Machine-learning estimates, not calculations

At the ML-estimated hybrid DFT (HSE06) level, As on O's site next to B on Sr's site in tetragonal SrTiO3 (I4/mcm) shows a pairing energy (positive = bound) for EF = Ev + Eg/2 of 1.71 eV.